Ti2Pd in contact with Si (110), with interfacial P
functional: ML-r2SCAN with HSE06 band edges
remark: this method failed a lab check
n-type barrier height: 0.35 eV